Machine-learning estimates for real and hypothetical materials (not simulated directly).

When Ti27Ge20Si53 glass is calculated with ML-r2SCAN+rVV10 (remark: a learned potential made the glass), the density ρ is 4.56 g/cm³.
We ran ML-r2SCAN+rVV10 on Hf0.71Al0.29O1.667N0.125 glass (remark: a learned potential made the glass) and found that its density ρ is 8.17 g/cm³.
We ran ML-r2SCAN+rVV10 on amorphous Sb47Ta14Ge39 (remark: a learned potential made the glass) and found that its density ρ is 6.96 g/cm³.
We ran ML-r2SCAN+rVV10 on amorphous S59B41 oxide (remark: a learned potential made the glass) and found that its density ρ is 2.62 g/cm³.
When Hf0.51Ta0.49O1.444N0.534 glass is calculated with ML-r2SCAN+rVV10 (remark: a learned potential made the glass), the density ρ is 9.34 g/cm³.
We ran ML-r2SCAN+rVV10 on W37Ga18Te45 glass (remark: a learned potential made the glass) and found that its density ρ is 8.98 g/cm³.
When amorphous Ga25Te44S31 is calculated with ML-r2SCAN+rVV10 (remark: a learned potential made the glass), the density ρ is 4.67 g/cm³.
When amorphous Hf48Co26Ti26 oxide is calculated with ML-r2SCAN+rVV10 (remark: a learned potential made the glass), the density ρ is 7.32 g/cm³.
We ran ML-r2SCAN+rVV10 on Ge4Si7As28Se61 glass (remark: a learned potential made the glass) and found that its density ρ is 4.11 g/cm³.
We ran ML-r2SCAN+rVV10 on amorphous Ta79Hf12Ti9 oxide (remark: a learned potential made the glass) and found that its density ρ is 7.47 g/cm³.
We ran ML-r2SCAN+rVV10 on 88Ta2O5·12Lu2O3 glass (remark: a learned potential made the glass) and found that its density ρ is 7.73 g/cm³.
When 24.2Ga2O3·44.7GeO2·31.1SnO2 glass is calculated with ML-r2SCAN+rVV10 (remark: a learned potential made the glass), the density ρ is 5.25 g/cm³.
We ran ML-r2SCAN+rVV10 on Ta20Ga16Te52Se12 glass (remark: a learned potential made the glass) and found that its density ρ is 6.63 g/cm³.
We ran ML-r2SCAN+rVV10 on 71Al2O3·15Ga2O3·14Nb2O5 glass (remark: a learned potential made the glass) and found that its density ρ is 3.82 g/cm³.
When non-crystalline Al69Cu13Si18 is calculated with ML-r2SCAN meta-GGA (remark: a learned potential made the glass), the density ρ is 3.80 g/cm³.
We ran ML-r2SCAN+rVV10 on 32.5P2O5·34.4SiO2·33.1GeO2 glass (remark: a learned potential made the glass) and found that its density ρ is 2.81 g/cm³.
We ran ML-r2SCAN+rVV10 on BaO glass (remark: a learned potential made the glass) and found that its density ρ is 5.54 g/cm³.
We ran ML-r2SCAN+rVV10 on 90.1SiO2·4.7B2O3·5.2MgO glass (remark: a learned potential made the glass) and found that its density ρ is 2.20 g/cm³.
We ran ML-r2SCAN+rVV10 on 52Lu2O3·48Ga2O3 glass (remark: a learned potential made the glass) and found that its density ρ is 7.48 g/cm³.
We ran ML-r2SCAN+rVV10 on 39.4B2O3·48.5SiO2·6.8P2O5·5.3Al2O3 glass (remark: a learned potential made the glass) and found that its density ρ is 2.07 g/cm³.
We ran ML-r2SCAN+rVV10 on amorphous Ge18Se43S39 (remark: a learned potential made the glass) and found that its density ρ is 3.35 g/cm³.
We ran ML-r2SCAN+rVV10 on Ge17Sb24Se59 glass (remark: a learned potential made the glass) and found that its density ρ is 4.85 g/cm³.
We ran ML-r2SCAN+rVV10 on amorphous As44Te29Se27 (remark: a learned potential made the glass) and found that its density ρ is 4.94 g/cm³.
We ran ML-r2SCAN meta-GGA on amorphous Fe67B21Si12 (remark: a learned potential made the glass) and found that its density ρ is 6.88 g/cm³.